These calculated values have been blurred a little, so none is exact.

Question: For O in place of As at the interface of Al0.5Ga0.5As on GaAs(001) (1.56×10¹⁴ per cm²), what is the energy to transfer the dopant from the GaAs interior to the interface in approximate HSE06 hybrid DFT? Answer: -1.1 eV.
At the approximate r2SCAN meta-GGA level, the energy to transfer the dopant from the In₀.₂₅Ga₀.₇₅N interior to the interface for interstitial Cu at the In₀.₂₅Ga₀.₇₅N/GaN(0001) interface (0.95×10¹⁴ per cm²) is 0.1 eV.
When Zn_Al or Zn_Ga at the AlAs/GaAs(001) interface (1.56×10¹⁴ per cm²) is treated with approximate HSE06 hybrid DFT, the energy to transfer the dopant from the GaAs interior to the interface is 0.10 eV.
The approximate r2SCAN meta-GGA result for the energy to transfer the dopant from the GaAs interior to the interface of F as an interstitial at the interface of Al0.5Ga0.5As on GaAs(001) (0.78×10¹⁴ per cm²) is -0.75 eV.
We consider Sc_Ga or Sc_In at the In₀.₅Ga₀.₅P/GaAs(001) interface (1.56×10¹⁴ per cm²), for which the approximate r2SCAN meta-GGA energy to transfer the dopant from the GaAs interior to the interface is -0.39 eV.
According to approximate HSE06 hybrid DFT, the energy to transfer the dopant from the In₀.₂₅Ga₀.₇₅As interior to the interface for interstitial Cu at the In₀.₂₅Ga₀.₇₅As/GaAs(001) interface (1.56×10¹⁴ per cm²) equals about 0.16 eV.
